Surrogate-model predictions

Sn (100) deposited on SrVO3 (110) (cubic perovskite structure) by ML-predicted r²SCAN+rVV10 (remark: this method has passed no lab check, and failed one on pairs that react) -> work of separation 0.62 J/m²
Ti3AlC2 (0001) (P63/mmc) covered by ZrW2 (111) (Fd-3m) by ML-predicted r²SCAN+rVV10 -> work of separation 5.57 J/m²
R-3m LaCuO2(01-12) on P43212 Cu2S(101) by ML-predicted r²SCAN+rVV10 -> work of separation 0.71 J/m²
ZrGeTe4 (010) (Cmc21) covered by Zr5Ge3 (10-10) (P63/mcm) by ML-predicted r²SCAN+rVV10 (remark: this method failed a lab check: work of separation) -> work of separation 1.76 J/m²
P4/nmm Ta2Se(001) on R3m CsGeI3(11-20) by ML-predicted r²SCAN+rVV10 (remark: this method failed a lab check: work of separation) -> work of separation 0.23 J/m²
OsSb2 (010) (Pnnm) covered by YPO4 (110) (I41/amd) by ML-predicted r²SCAN+rVV10 -> work of separation 0.33 J/m²
Fm-3m ScS(100) on Pm-3n Nb3Pt(111) by ML-predicted r²SCAN+rVV10 -> work of separation 2.32 J/m²
P6/mmm SrAg5(10-10) on Pm-3m HfRu(110) by ML-predicted r²SCAN+rVV10 -> work of separation 2.44 J/m²